Machine-learning estimates, not calculations

{"formula": "tetragonal zirconia", "case": "interstitial Co (Co_i) diffusion, +3 charge state", "xc": "estimated r2SCAN", "migration barrier [eV]": 2.73}
{"formula": "3C-silicon carbide", "case": "C-vacancy-assisted migration of C-site Hf, +1 charge state", "xc": "ML-r2SCAN", "migration barrier [eV]": 6.05}